Values estimated by a neural network for real and hypothetical materials (not simulated directly).

Task: estimate the ML-r2SCAN meta-GGA result for sodium zirconium selenide (Na2ZrSe3) (P2_1/m).
Answer: bulk modulus 34.9 GPa

Q: What does ML-r2SCAN meta-GGA give for Nb3Sn on diamond(111)?
A: The interface energy E_int is 3.08 J/m2.

Q: What does ML-r2SCAN meta-GGA give for LaPd3Ga2 intermetallic (Fmm2)?
A: The plasma energy ħω_p is 3.61 eV.

Task: estimate the ML-r2SCAN meta-GGA result for the (130) surface plane of LiMgPO4 (Cmcm) (from the bulk band edges).
Answer: ionization potential 6.99 eV

Task: estimate the ML-r²SCAN+rVV10 result for non-crystalline Hf–Ta–Zr–B–O (12.2 at.% Hf, 8.5 at.% Ta, 6.6 at.% Zr, 5.6 at.% B and 67.2 at.% O) (remark: a learned potential made the glass).
Answer: modulus of elasticity in tension 114 GPa

Q: What does ML-r2SCAN meta-GGA give for a neutral missing Hf atom (V_Hf) in Hf2Nb5Tc intermetallic (Pmm2) (Hf-rich)?
A: The formation energy is 3.14 eV.

Q: What does ML-r2SCAN meta-GGA give for the (0001) surface plane of KSbCrO6 (P-31c)?
A: The ionization potential is 5.33 eV.

Task: estimate the ML-RPBE result for the (100) surface plane of scandium rhodium boride (ScRh3B) (Pm-3m).
Answer: RPBE ΔE_ads(*N) -0.81 eV

Task: estimate the ML-r2SCAN meta-GGA result for a dilute Al impurity in Mo.
Answer: impurity solution energy relative to its pure element -0.65 eV

Task: estimate the ML-r2SCAN meta-GGA result for Al and La on each other's sites in La4AlGa3S8O4 (Ima2) (charge: 0).
Answer: formation energy of a close antisite pair 3.45 eV

Task: estimate the ML-r²SCAN+U result for the (1-11) surface of CuV2Te2O10 (P-1) (from the bulk band edges).
Answer: ionization potential 6.97 eV

Q: What does ML-PBEsol+U give for sodium titanium selenide (Na2Ti7Se12) (C2/m) (remark: without LO-TO splitting)?
A: The maximum zone-center phonon frequency (no LO-TO splitting) is 301 cm⁻¹.

Task: estimate the ML-r2SCAN meta-GGA result for yttrium zinc copper oxide (Y6Zn4Cu2O15) (P-3m1).
Answer: hole effective mass m_h* 6.0 mₑ

Task: estimate the ML-r2SCAN meta-GGA result for Ge3N4 (Fd-3m) (remark: without LO-TO splitting).
Answer: maximum zone-center phonon frequency (no LO-TO splitting) 832 cm⁻¹

Task: estimate the ML-r2SCAN meta-GGA result for Ba4Cd4Se3SF4 (Cm).
Answer: ε_s 14.1

Task: estimate the ML-r²SCAN+U result for the (10-1) surface plane of NbV5(PO4)6 (P1).
Answer: ionization potential 5.19 eV

Task: estimate the ML-r²SCAN with HSE06 band edges result for a missing Ag atom (V_Ag) in Ag4GeO4 (P4_2/n) (remark: further charges may be stable).
Answer: acceptor ionization energy (0/−) 0.35 eV

Q: What does ML-r2SCAN meta-GGA give for Ni2InSi (Cmcm)?
A: The formation energy per atom is -0.33 eV/atom.

Task: estimate the ML-HSE06 hybrid DFT result for Nd5GeS4 (I4/m) (remark: 4f levels left out).
Answer: predicted bandgap 0.00 eV

Q: What does ML-r²SCAN and r²SCAN+rVV10 give for CsAgO4 (P212121)?
A: The ε_s is 5.91.

Q: What does ML-r²SCAN+rVV10 with HSE06 band edges give for a film of LaBi(100) (Fm-3m) on Sc4C3(110) (I-43d) (remark: this method failed a lab check)?
A: The φ_Bn is 0.87 eV.

Q: What does ML-r2SCAN meta-GGA give for strontium calcium iridium silicide (SrCaIr2Si2) (P4mm)?
A: The plasma energy ħω_p is 3.35 eV.

Q: What does ML-r2SCAN meta-GGA give for the (10-1) surface plane of potassium bismuth magnesium selenide (KBiMgSe3) (P2_1/m)?
A: The specific surface energy is 0.26 J/m2.

Task: estimate the ML-r²SCAN+U result for the (001) surface plane of calcium scandium oxide (Ca5Sc2O8) (C2/m).
Answer: ionization potential 4.81 eV